{"compound": "Hf₂₃Sc₄Sb₈TeC₂₂", "space_group": "R3̄m", "method": "ML-r²SCAN", "bulk modulus [GPa]": 113}
{"compound": "Hf₄Mn₆AlBi", "space_group": "P6₃/mmc", "method": "ML-r²SCAN", "bulk modulus [GPa]": 91}